1. bilayer InSe: ML-r2SCAN+rVV10 (remark: this method failed a lab check) work of separation 0.240 J/m²
2. 2L-VIrTe4: ML-r2SCAN+rVV10 (remark: this method failed a lab check) work of separation 0.413 J/m²
3. 2L-SnP: ML-r2SCAN+rVV10 (remark: this method failed a lab check) work of separation 0.364 J/m²
4. 2L-MnHCl: ML-r2SCAN+rVV10 (remark: this method failed a lab check) work of separation 0.243 J/m²
5. 2L-Nb2SiTe4: ML-r2SCAN+rVV10 (remark: this method failed a lab check) work of separation 0.327 J/m²
6. 2L-Ni2CrTe2: ML-r2SCAN+rVV10 (remark: this method failed a lab check) work of separation 0.396 J/m²
7. 2L-VTe3: ML-r2SCAN+rVV10 (remark: this method failed a lab check) work of separation 0.378 J/m²
8. 2L-BiOI: ML-r2SCAN+rVV10 (remark: this method failed a lab check) work of separation 0.270 J/m²
9. 2L-Pd3Pb2Te2: ML-r2SCAN+rVV10 (remark: this method failed a lab check) work of separation 0.572 J/m²
10. bilayer Hf2KTe2: ML-r2SCAN+rVV10 (remark: this method failed a lab check) work of separation 0.393 J/m²
11. 2L-CuC3NH4I: ML-r2SCAN+rVV10 (remark: this method failed a lab check) work of separation 0.224 J/m²
12. 2L-Bi2Se2Te: ML-r2SCAN+rVV10 (remark: this method failed a lab check) work of separation 0.292 J/m²
13. 2L-MoNBr3: ML-r2SCAN+rVV10 (remark: this method failed a lab check) work of separation 0.184 J/m²
14. bilayer LuTe2: ML-r2SCAN+rVV10 (remark: this method failed a lab check) work of separation 0.344 J/m²
15. bilayer Bi2S3: ML-r2SCAN+rVV10 (remark: this method failed a lab check) work of separation 0.271 J/m²
16. bilayer PtSO3: ML-r2SCAN+rVV10 (remark: this method failed a lab check) work of separation 0.337 J/m²